amorphous Zr59Ta38Ti3 oxide by ML-r2SCAN with HSE06's shift (remark: a learned potential made the glass; this method failed a lab check) -> predicted optical band gap (Tauc) 4.74 eV
Si₀.₄Y₀.₃₉Ba₀.₂₁O₁.₅₉ glass by ML-r2SCAN with HSE06's shift (remark: a learned potential made the glass; this method failed a lab check) -> predicted optical band gap (Tauc) 5.95 eV
Al₀.₄₃Zr₀.₃₉W₀.₁₈O₁.₉₆ glass by ML-r2SCAN with HSE06's shift (remark: a learned potential made the glass; this method failed a lab check) -> predicted optical band gap (Tauc) 4.31 eV
amorphous B39Si32Al29 oxynitride with 36% N by ML-r2SCAN with HSE06's shift (remark: a learned potential made the glass; this method failed a lab check) -> predicted optical band gap (Tauc) 5.34 eV